Output of a DFT surrogate for materials that may not exist.

We ran ML-r2SCAN on amorphous P30Si29Zr22B19 oxide (remark: a learned potential made the glass) and found that its total dielectric constant (electronic + ionic) is 6.26. We ran ML-r2SCAN on SnO$_{2}$-MgO-Ta$_{2}$O$_{5}$-SiO$_{2}$ glass (29.2 mol% MgO, 15.7 mol% SiO$_{2}$ and 12.4 mol% Ta$_{2}$O$_{5}$, balance SnO$_{2}$) (remark: a learned potential made the glass) and found that its total dielectric constant (electronic + ionic) is 12.9. When Ge$_{0.57}$Ti$_{0.29}$B$_{0.14}$O$_{x}$N$_{y}$ glass (N/(N+O) = 0.66) is calculated with ML-r2SCAN (remark: a learned potential made the glass), the total dielectric constant (electronic + ionic) is 14.8. When amorphous Zn28Si8Te64 is calculated with ML-r2SCAN (remark: a learned potential made the glass), the total dielectric constant (electronic + ionic) is 16.8. We ran ML-r2SCAN on Ta$_{2}$O$_{5}$-doped SiO$_{2}$ glass (18.3 mol% Ta$_{2}$O$_{5}$) (remark: a learned potential made the glass) and found that its total dielectric constant (electronic + ionic) is 6.53. We ran ML-r2SCAN on Si$_{0.34}$B$_{0.34}$Hf$_{0.32}$O$_{x}$N$_{y}$ glass (N/(N+O) = 0.49) (remark: a learned potential made the glass) and found that its total dielectric constant (electronic + ionic) is 10.4. We ran ML-r2SCAN on In$_{2}$O$_{3}$-SrO glass (36.1 mol% SrO, balance In$_{2}$O$_{3}$) (remark: a learned potential made the glass) and found that its total dielectric constant (electronic + ionic) is 15.0. We ran ML-r2SCAN on ZrO$_{2}$-Nb$_{2}$O$_{5}$-CaO glass (13.6 mol% Nb$_{2}$O$_{5}$ and 12.5 mol% CaO, balance ZrO$_{2}$) (remark: a learned potential made the glass) and found that its total dielectric constant (electronic + ionic) is 22.7. We ran ML-r2SCAN on Al$_{2}$O$_{3}$-GeO$_{2}$-HfO$_{2}$ glass (36 mol% HfO$_{2}$ and 24.2 mol% Al$_{2}$O$_{3}$, balance GeO$_{2}$) (remark: a learned potential made the glass) and found that its total dielectric constant (electronic + ionic) is 11.1. We ran ML-r2SCAN on Mg$_{0.5}$Si$_{0.5}$O$_{x}$N$_{y}$ glass (N/(N+O) = 0.42) (remark: a learned potential made the glass) and found that its total dielectric constant (electronic + ionic) is 9.1. We ran ML-r2SCAN on Ge$_{0.66}$Mg$_{0.34}$O$_{x}$N$_{y}$ glass (N/(N+O) = 0.39) (remark: a learned potential made the glass) and found that its total dielectric constant (electronic + ionic) is 10.4. When Ta$_{2}$O$_{5}$-ZrO$_{2}$ glass (46 mol% Ta$_{2}$O$_{5}$, balance ZrO$_{2}$) is calculated with ML-r2SCAN (remark: a learned potential made the glass), the total dielectric constant (electronic + ionic) is 20.4.